Estimated by a model fitted to DFT

TiRe (110)/Ca₂Pt₃O₈ (0001)
functional: surrogate r2SCAN+rVV10
remark: this method failed a lab check: work of separation
work of interfacial separation: 3.92 J m-2

AlSb (111)A/RbTbSe₂ (0001)
functional: surrogate r2SCAN+rVV10
work of interfacial separation: 0.33 J m-2

Cr₅B₃ (001)/NaN₃ (011̄2)
functional: surrogate r2SCAN+rVV10
remark: this method failed a lab check: work of separation
work of interfacial separation: 1.07 J m-2

Be(0001) on MoO2(100) (tugarinovite structure)
functional: surrogate r2SCAN+rVV10
remark: this method has passed no lab check, and failed one on pairs that react
work of separation (WoS): 1.99 J m-2

NbGa₃ (101)/Ca (100)
functional: surrogate r2SCAN+rVV10
work of interfacial separation: 2.19 J m-2

TaN (112̄0) (P6̄m2)/TbN (100)
functional: surrogate r2SCAN+rVV10
remark: this method failed a lab check: work of separation
work of interfacial separation: 2.79 J m-2

Fd-3m ScNi2(110) on P6/mmm TaB2(10-12)
functional: surrogate r2SCAN+rVV10
work of interfacial separation: 4.59 J m-2

Pt₆Si₅ (001)/CsF (100)
functional: surrogate r2SCAN+rVV10
remark: this method failed a lab check: work of separation
work of interfacial separation: 0.41 J m-2